A fitted model's guesses for possibly hypothetical materials (not first-principles results).

[ML-r²SCAN with HSE06's shift] TiO2-SiO2-GeO2-HfO2 glass (molar ratio 54:27:14:5) (remark: a learned potential made the glass; this method failed a lab check): predicted Tauc gap = 4.4 eV
[ML-r²SCAN with HSE06's shift] Zr50Te38Se12 glass (remark: a learned potential made the glass; this method failed a lab check): predicted Tauc gap = 2.1 eV
[ML-r²SCAN with HSE06's shift] Ta2O5-TeO2-SrO glass (molar ratio 77:14.2:8.8) (remark: a learned potential made the glass; this method failed a lab check): predicted Tauc gap = 4.5 eV
[ML-r²SCAN with HSE06's shift] HfO2-Ga2O3-ZnO-SiO2 glass (molar ratio 36.5:17.6:31.8:14.1) (remark: a learned potential made the glass; this method failed a lab check): predicted Tauc gap = 4.4 eV
[ML-r²SCAN with HSE06's shift] Ta2O5-HfO2-TiO2 glass (molar ratio 77:15.9:7.1) (remark: a learned potential made the glass; this method failed a lab check): predicted Tauc gap = 4.6 eV
[ML-r²SCAN with HSE06's shift] B2O3-SiO2-ZrO2 glass (molar ratio 39.9:47.6:12.6) (remark: a learned potential made the glass; this method failed a lab check): predicted Tauc gap = 6.3 eV
[ML-r²SCAN with HSE06's shift] ZrO2-Ta2O5-HfO2-BaO glass (molar ratio 38.6:13.6:25:22.7) (remark: a learned potential made the glass; this method failed a lab check): predicted Tauc gap = 5.1 eV
[ML-r²SCAN with HSE06's shift] Hf0.71La0.29O0.78N0.72 glass (remark: a learned potential made the glass; this method failed a lab check): predicted Tauc gap = 3.2 eV
[ML-r²SCAN with HSE06's shift] In2O3-ZnO-WO3 glass (molar ratio 48.1:35.6:16.3) (remark: a learned potential made the glass; this method failed a lab check): predicted Tauc gap = 2.7 eV
[ML-r²SCAN with HSE06's shift] Te41Se28Ge26As5 glass (remark: a learned potential made the glass; this method failed a lab check): predicted Tauc gap = 0.9 eV
[ML-r²SCAN with HSE06's shift] Sr0.33Hf0.3Te0.23Si0.14O0.7N0.65 glass (remark: a learned potential made the glass; this method failed a lab check): predicted Tauc gap = 3.1 eV
[ML-r²SCAN with HSE06's shift] Se78Ge17S5 glass (remark: a learned potential made the glass; this method failed a lab check): predicted Tauc gap = 1.7 eV
[ML-r²SCAN with HSE06's shift] Ge49Te23Se17Sn11 glass (remark: a learned potential made the glass; this method failed a lab check): predicted Tauc gap = 0.4 eV
[ML-r²SCAN with HSE06's shift] amorphous B79Ni21 oxide (remark: a learned potential made the glass; this method failed a lab check): predicted Tauc gap = 5.5 eV
[ML-r²SCAN with HSE06's shift] Nb2O5-SiO2-La2O3 glass (molar ratio 50.4:40:9.6) (remark: a learned potential made the glass; this method failed a lab check): predicted Tauc gap = 4.4 eV
[ML-r²SCAN with HSE06's shift] amorphous Y34Ti23Al23Si20 oxide (remark: a learned potential made the glass; this method failed a lab check): predicted Tauc gap = 4.6 eV
[ML-r²SCAN with HSE06's shift] HfO2-La2O3-Al2O3 glass (molar ratio 85.1:9.2:5.7) (remark: a learned potential made the glass; this method failed a lab check): predicted Tauc gap = 5.6 eV
[ML-r²SCAN with HSE06's shift] K0.57Si0.39Zr0.04O0.76N0.25 glass (remark: a learned potential made the glass; this method failed a lab check): predicted Tauc gap = 4.1 eV
[ML-r²SCAN with HSE06's shift] Nb2O5-BaO-SiO2-TiO2 glass (molar ratio 46:24.8:16.1:13.1) (remark: a learned potential made the glass; this method failed a lab check): predicted Tauc gap = 4.3 eV
[ML-r²SCAN with HSE06's shift] TiO2-ZnO-Y2O3 glass (molar ratio 64.1:27.2:8.7) (remark: a learned potential made the glass; this method failed a lab check): predicted Tauc gap = 4.2 eV
[ML-r²SCAN with HSE06's shift] La2O3-Ta2O5-HfO2 glass (molar ratio 25.8:25.8:48.5) (remark: a learned potential made the glass; this method failed a lab check): predicted Tauc gap = 5.1 eV
[ML-r²SCAN with HSE06's shift] amorphous Si62Ti20B18 oxynitride with 42% N (remark: a learned potential made the glass; this method failed a lab check): predicted Tauc gap = 3.6 eV
[ML-r²SCAN with HSE06's shift] Si0.77B0.23O1.02N0.58 glass (remark: a learned potential made the glass; this method failed a lab check): predicted Tauc gap = 5.4 eV
[ML-r²SCAN with HSE06's shift] amorphous Ta70Si18Se12 oxide (remark: a learned potential made the glass; this method failed a lab check): predicted Tauc gap = 4.7 eV
[ML-r²SCAN with HSE06's shift] amorphous Li9In10S58Se23 (remark: a learned potential made the glass; this method failed a lab check): predicted Tauc gap = 1.8 eV
[ML-r²SCAN with HSE06's shift] Se50Sb31Ge13Sn6 glass (remark: a learned potential made the glass; this method failed a lab check): predicted Tauc gap = 0.8 eV
[ML-r²SCAN with HSE06's shift] HfO2-TiO2-Y2O3 glass (molar ratio 53.1:33.9:13) (remark: a learned potential made the glass; this method failed a lab check): predicted Tauc gap = 4.4 eV
[ML-r²SCAN with HSE06's shift] Nb2O5-TeO2 glass (molar ratio 41.8:58.2) (remark: a learned potential made the glass; this method failed a lab check): predicted Tauc gap = 3.7 eV
[ML-r²SCAN with HSE06's shift] Si0.83Mg0.17O0.73N0.73 glass (remark: a learned potential made the glass; this method failed a lab check): predicted Tauc gap = 5.1 eV
[ML-r²SCAN with HSE06's shift] amorphous Sb45As21Te34 (remark: a learned potential made the glass; this method failed a lab check): predicted Tauc gap = 0.4 eV
[ML-r²SCAN with HSE06's shift] Te52Ga31P12Si5 glass (remark: a learned potential made the glass; this method failed a lab check): predicted Tauc gap = 0.9 eV
[ML-r²SCAN with HSE06's shift] ZrO2-HfO2-SiO2 glass (molar ratio 43:35:22) (remark: a learned potential made the glass; this method failed a lab check): predicted Tauc gap = 5.4 eV